Surrogate-model predictions

m-zirconia, (Zn_Zr–Hf_Zr) defect complex by ML-HSE06 hybrid DFT => E_b (Fermi energy at mid-gap, energy released on pairing) 0.06 eV
ZnSe (zinc selenide), vacancy-mediated Ba diffusion on the Zn sublattice, -2 charge state by estimated HSE06 hybrid DFT => migration barrier 1.9 eV
2H-WS2 (P63/mmc), Se on S's site next to Si on S's site by surrogate HSE06 hybrid DFT => E_b (neutral pair from neutral constituents, energy released on pairing) 0.09 eV
β-gallium oxide, interstitial Ba diffusion, +2 charge state by surrogate r2SCAN meta-GGA => migration barrier 0.78 eV
ZnTe (F-43m), S migration by the vacancy mechanism, zinc-blende, on Te's site, paired with a vacancy of Te, charge 0 by estimated r2SCAN meta-GGA => migration barrier 1.93 eV
α-quartz germanium dioxide, interstitial Cu diffusion, neutral by estimated HSE06 hybrid DFT => migration barrier 0.28 eV
MgO (magnesium oxide), (V_O–C_Mg) defect complex by surrogate HSE06 hybrid DFT => E_b ((C_Mg–V_O)²⁺ from C_Mg²⁺ + V_O⁰, energy released on pairing) 1.12 eV
4H-silicon carbide, (N_C–Co_Si) defect complex by ML-predicted HSE06 hybrid DFT (remark: shallow levels aren't counted) => transition level ε(0/1−) measured from the VBM 1.42 eV
cubic ceria, (Zn_Ce–Ba_Ce) defect complex by estimated HSE06 hybrid DFT => E_b ((Ba_Ce–Zn_Ce)³⁻ from Ba_Ce²⁻ + Zn_Ce¹⁻, energy released on pairing) 0.63 eV
HfSiO4 (I41/amd), Pt migration by the interstitial mechanism, zircon-type, charge +1 by ML-r2SCAN meta-GGA => migration barrier 0.79 eV
InP (indium phosphide), (V_P–Y_In) defect complex by ML-predicted HSE06 hybrid DFT (remark: shallow levels aren't counted) => transition level ε(3+/1+) measured from the VBM 0.16 eV
bixbyite indium oxide, (Si_O–Al_In) defect complex by surrogate HSE06 hybrid DFT (remark: shallow levels aren't counted) => transition level ε(6+/4+) measured from the VBM 1.41 eV
cubic boron arsenide (F4̄3m, No. 216), (Si_As–N_As) defect complex by estimated HSE06 hybrid DFT => E_b ((N_As–Si_As)¹⁻ from N_As⁰ + Si_As¹⁻, energy released on pairing) 0.12 eV
SiO2 (P3221), Se migration by the interstitial mechanism, α-quartz, charge 0 by ML-predicted r2SCAN meta-GGA => migration barrier 0.73 eV
ordered Hf₀.₅Zr₀.₅O₂ (Pc, No. 7), (F_O–Be_Zr) defect complex, ordered alloy structure by estimated HSE06 hybrid DFT (remark: shallow levels aren't counted) => transition level ε(1+/1−) measured from the VBM 1.13 eV
ZrSiO4 (I41/amd), Al on Si's site next to interstitial Na by estimated HSE06 hybrid DFT (remark: shallow levels aren't counted) => transition level ε(0/2−) measured from the VBM 6.24 eV
Si (silicon), (Naᵢ–V_Si) defect complex by estimated HSE06 hybrid DFT => E_b ((V_Si–Naᵢ)⁰ from V_Si¹⁻ + Naᵢ¹⁺, energy released on pairing) 1.02 eV
h-BN (P63/mmc), N on B's site next to interstitial F by surrogate HSE06 hybrid DFT (remark: shallow levels aren't counted) => transition level ε(1+/0) measured down from the CBM 3.43 eV
wurtzite beryllium oxide, interstitial Ru diffusion, +3 charge state by estimated r2SCAN meta-GGA => migration barrier 2.1 eV
wurtzite ZnO (P63mc), interstitial Cl next to interstitial Cl by ML-predicted HSE06 hybrid DFT => E_b ((Clᵢ–Clᵢ)²⁺ from Clᵢ¹⁺ + Clᵢ¹⁺, energy released on pairing) -0.09 eV
GaN (gallium nitride), (Sn_Ga–Hf_Ga) defect complex by surrogate HSE06 hybrid DFT (remark: shallow levels aren't counted) => transition level ε(1+/0) measured from the VBM 3.17 eV
cubic calcium fluoride, (Na_Ca–Ag_Ca) defect complex by ML-estimated HSE06 hybrid DFT => E_b (neutral pair from neutral constituents, energy released on pairing) 0.68 eV
monoclinic hafnium oxide, interstitial As diffusion, +5 charge state by ML-predicted r2SCAN meta-GGA => migration barrier 2.87 eV
diamond (carbon), native C interstitial neighboring vanadium on a lattice site by surrogate HSE06 hybrid DFT => E_b ((vanadium_C–Cᵢ)¹⁺ from vanadium_C¹⁺ + Cᵢ⁰, energy released on pairing) 2.6 eV